Estimated by a model fitted to DFT

4H-SiC, B substituting for Si paired with a Cr_i interstitial by ML-predicted HSE06 -> charge-neutral pair binding energy 3.74 eV